Ti3IO (130) (Cmcm) / ML-r2SCAN meta-GGA / surface energy 0.67 J/m²
SiSe2O6 (P21/c) / ML-r2SCAN and HSE06 / electronic permittivity 3.12
Sr2ScTaO6 (strontium scandium tantalum oxide) (P-1) / ML-r2SCAN meta-GGA / electronic permittivity 4.30
Mg2BeN2 (R-3m), (11-20) surface / ML-r2SCAN meta-GGA / surface energy 1.14 J/m²
P-3m1 MgBr2(0001) on I4/mmm Na4OI2(001), fit 2 / ML-r2SCAN+rVV10 (remark: this method failed a lab check) / work of separation 0.15 J/m²
Mn3AlC2 (manganese aluminum carbide) (P63/mmc) / ML-r2SCAN meta-GGA / resistivity at 300 K 39.5 μΩ cm
AlAs0.4375Sb0.5625/AlAs0.1875Sb0.8125 heterojunction on a (110) GaAs substrate / ML-HSE06+SOC (remark: this method failed a lab check) / hole barrier from the first layer into the second -0.28 eV
Hf5In5Fe2Rh6 intermetallic (Cm) / ML-r2SCAN meta-GGA / bulk modulus 150 GPa
ScAuTlAl (Cmmm) / ML-r2SCAN meta-GGA / formation energy -0.44 eV per atom
Zr3C2Bi (0001) (P63/mmc) / ML-r2SCAN meta-GGA / work function 4.78 eV
Ga4SiSb2Te (I-42m) / ML-r2SCAN+rVV10 / mean lattice thermal conductivity with one isotope of each element at 300 K by the Boltzmann equation in r2SCAN 13.8 W/(m K)
cubic MgAg(110) deposited on cubic Ni3Si(110) / ML-r2SCAN+rVV10 (remark: this method failed a lab check) / work of separation 3.12 J/m²
InTa7O19 (indium tantalum oxide) (P-6c2) / ML-r2SCAN meta-GGA / shear modulus 45.5 GPa
ZrGe2O6 (P42/mnm) / ML-HSE06 hybrid DFT / estimated band gap 4.04 eV
thallium dodecahydro-closo-dodecaborate (Fm-3) / ML-HSE06 hybrid DFT / electronic permittivity 3.10
single-layer PdSe2/Cu3Au(111) / ML-r2SCAN+rVV10 / unrelaxed work of separation 1.46 J/m²
bismuth tantalate (I41/amd) / ML-r2SCAN+U+rVV10 / shear modulus 37.0 GPa
W6GaGe (tungsten gallium germanide) (Pm-3) / ML-r2SCAN meta-GGA / plasma frequency 5.25 eV
a-Mg-Fe-Co (32 at.% Fe and 24 at.% Co, balance Mg) / ML-r2SCAN meta-GGA (remark: a learned potential made the glass; the modulus is about 15% above a fully relaxed glass's) / Young's modulus 79 GPa
YCoNi3B (yttrium cobalt nickel boride) (P6/mmm), V_B (q = 0), under boron-rich conditions / ML-r2SCAN meta-GGA / formation energy 1.49 eV
zirconium (P63/mmc), Se in dilute solid solution / ML-r2SCAN meta-GGA / heat of solution from its element -1.16 eV
ScMgSn intermetallic (Pnma), (011) surface / ML-r2SCAN meta-GGA / surface energy 0.96 J/m²
double-layer NbRhTe4 / ML-r2SCAN+rVV10 (remark: this method failed a lab check) / work of separation 0.367 J/m²
MnFe3H4O8 (Pnma) / ML-r2SCAN+U / bulk modulus 116 GPa